Please note that all values here are machine-learned estimates of the indicated method's results, not actual calculations or measurements. Some random noise has been added.

The ML-predicted HSE06 number for the pairing energy (isolated neutral defects minus neutral pair, positive if bound) of a pair of adjacent defects in crystalline InGaZnO4, with Ga and Zn ordered in rows comprising a vacant O site and Co at an interstitial site is 0.6 eV.
Result for the Pt(111)/O-ended PtCoO2(0001) (delafossite structure) interface with 0.86 ML of Cl (remark: this method has passed no lab check, and failed one on pairs that react), ML-predicted r2SCAN+rVV10 level, relaxed separation energy per unit area: 0.20 J/m2.
The pair binding energy (energy of the isolated neutral defects minus that of the neutral pair) obtained with ML-predicted HSE06 for a pair of adjacent defects in hafnon, HfSiO4 comprising one Mo atom in an interstitial position and an extra O atom between lattice sites is 5.25 eV.
Evaluating the binding energy (cost of moving the two defects far apart, all species neutral) for a defect pair in Si with an extra Mn atom between lattice sites next to one Bi atom in place of a host Si atom with ML-predicted HSE06 gives -0.1 eV.
Applied to a substitutional In atom at an interface site in the HfSn/Si(001) stack (remark: an idealized interface), ML-predicted r2SCAN gives the segregation energy (best interface site versus semiconductor bulk, negative values favour pile-up) as -1.23 eV.
According to ML-predicted r2SCAN, the segregation energy (dopant energy at the best interface site minus that inside the semiconductor) for the C interstitial at the interface that Si(001) forms with Ni (remark: an idealized interface) equals -2.53 eV.
The predicted relaxed separation energy per unit area for Sn(100) in contact with C49-type TiSi2(001) across an interface containing 7.4 atoms of Si per square nanometre (remark: not checked against measurements), using ML-predicted r2SCAN, is 0.78 J/m².
Next is the Ba_Si substitutional defect and the Ca_Si substitutional defect on neighbouring sites in SiGe, ordered as zinc blende (the real alloy is random), where ML-predicted HSE06 puts the binding energy (neutral pair relative to its separate neutral parts, positive if bound) at 1.3 eV.
With the ML-predicted r2SCAN functional, the work of adhesion (energy per area to part the interface into relaxed surfaces, leaving the impurity where the energy is lower) for an overlayer of Cd(0001) on HfO2(001) (baddeleyite structure) with 11.4 F atoms per square nanometre at the buried interface (remark: not checked against measurements) works out to about 1.5 J/m².
The ML-predicted r2SCAN prediction for the bulk-to-interface segregation energy of the H_i defect located at the Si(001)/Ni3Ge (Cu3Au type) boundary (remark: an idealized interface) is about -0.59 eV.
The ML-predicted HSE06 functional places the pair binding energy (neutral charge states, negative if unbound) for the 1NN complex of H substituting for N with interstitial Ti in bulk hexagonal BN at 3.8 eV.
At the ML-predicted HSE06 level, the defect binding energy (pair and separate parts all uncharged, positive means bound) for SiGe with a single Pd interstitial sitting right next to a single Pd interstitial is 0.7 eV.
Our ML-predicted HSE06 estimate of the defect-pair binding energy for a single Fe interstitial paired with an interstitial Ti atom at nearest-neighbour distance in α-Al2O3 (remark: all defects neutral) is 0.1 eV.
The ML-predicted HSE06 defect-pair binding energy (all species neutral, positive for attraction) for the first-neighbour pair formed by an extra Li atom between lattice sites and a single Nb interstitial in quartz-type GeO2 is about 1.6 eV.
The entry for a vacant Te site and an extra Ta atom on the monolayer in adjacent positions in the monolayer MoTe2 lattice (remark: all defects neutral) records the ML-predicted HSE06 defect-defect binding energy as 1.1 eV.
ML-predicted r2SCAN+rVV10 predicts the relaxed separation energy per unit area for the Sn(100)/Co-ended CoSi(111) (FeSi structure) stack with B at a dose of 5.3e14 cm^-2 between the layers (remark: this method has passed no lab check, and failed one on pairs that react) to be 1.8 J/m2.
For Cl at a site normally held by O as a nearest neighbour of the H interstitial in TiO2 (P42/mnm) (remark: all defects neutral), ML-predicted HSE06 gives the defect-defect binding energy as 0.33 eV.
[ML-predicted r2SCAN] The segregation energy (energy change on moving the dopant from inside the semiconductor to its most stable interface site) for Ga on a host lattice site at the interface between CaGe (CrB type) and Si(001) (remark: an idealized interface) is -0.76 eV.
